Learned estimates of DFT results:

Calculations on crystalline PtZn on amorphous HfO2 with 2 O/nm² between them with ML-r2SCAN (remark: a learned potential made the glass; this method failed a lab check) yield an effective work function of the metal on the dielectric of 5.1 eV.
Calculations on triclinic Co2 Cr1 F24 V3 in P-1, #2 with ML-r2SCAN+U and HSE06 yield a low-frequency dielectric constant of 7.
Calculations on monoclinic Br6 Np1 Pb1 in C2/m, #12 with ML-r2SCAN+rVV10 yield an isotropic average of the lattice thermal conductivity tensor at 300 K without isotopic disorder (phonon Boltzmann equation, r2SCAN meta-GGA) of 0.6 W/(m·K).
With ML-r2SCAN+rVV10, we obtain for the (11-3) monoclinic F8 Fr4 Na1 O4 V1 W1 surface in Cm, #8 a surface energy per unit area of 0.3 J/m².
With ML-r2SCAN+rVV10, we obtain for glassy Ge45As3Se52 (remark: a learned potential made the glass) an energy of formation ΔEf of -0.1 eV/atom.
Calculations on the (102) surface of LaOsSi3 in I4mm with ML-PBEsol yield a surface energy per unit area of 1.6 J/m².
Calculations on a vacant O site (VO) in monoclinic Ga4 O8 Ti1 in C2/m, #12 (growth conditions most conducive to defect formation) with ML-r2SCAN with HSE06 band edges (remark: further charges may be stable) yield a defect formation energy at mid-gap of -0.9 eV.
Calculations on glassy silicon tantalum lanthanum oxynitride (Ta/(Si+Ta+La) = 0.32, La/(Si+Ta+La) = 0.31, N/(N+O) = 0.4) with an ML model of a learned potential yield a specific mass of 5.9 g/cm3.
Calculations on orthorhombic Ge2 Lu1 Mn1 in Cmmm, #65 with ML-r2SCAN yield an enthalpy of formation of -0.5 eV/atom.
With ML-r2SCAN+rVV10, we obtain for PdCu3(100) on NdOCl(001) (remark: this method failed a lab check) an ideal work of separation of 0.7 J/m².
Calculations on monoclinic Pt8 Sn2 Ta1 in C2/m, #12 with ML-r2SCAN yield a plasma energy of 3.0 eV.
With ML-HSE06 with spin-orbit coupling where it matters, over all directions, we obtain for CdGa2Te3Se in Ccce (carriers: both) a CBM effective mass of 0.22 m0.
Calculations on glassy (SiO2)0.541(BaO)0.354(La2O3)0.105 with ML-r2SCAN (remark: a learned potential made the glass) yield a total dielectric constant (electronic + ionic) of 12.
Calculations on the (010) orthorhombic Cu1 Hf1 In1 S3 surface in Cmcm, #63 with ML-r2SCAN yield an ionization potential (IP) of 4.6 eV.
Calculations on monoclinic rubidium trifluoromethoxide in C2, #5 with ML-r2SCAN yield a shear modulus G of 6 GPa.
Calculations on the (001) surface of Zn2InNbN4 in I-42m with ML-r2SCAN+rVV10 yield an ionization potential (IP) of 5.1 eV.